formula, symmetry, system, method, remark, result
Fe4PS7, No. 146, "point defect Va_S, at the chemical potential limit most favorable to the defect", ML-r2SCAN+rVV10 with HSE06 band edges, further charges may be stable, defect formation energy at mid-gap 2.49 eV
InGaAs (In content 12.5%)/AlGaAs (Al content 18.75%) interface (substrate: Al0.5Ga0.5As(001)), -, -, ML-HSE06 with spin–orbit coupling, this method failed a lab check, valence band discontinuity ΔEv (positive if higher in In0.125Ga0.875As) 0.17 eV